Neural-network predictions

compound & space group & theory & bulk modulus [GPa] \\
\hline
Sr9Mg3ZnGa4Ag3 & P1, triclinic & ML-DFT (r2SCAN) & 29 \\
Sc3TaAl2C5 & P1, triclinic & ML-DFT (LDA) & 177 \\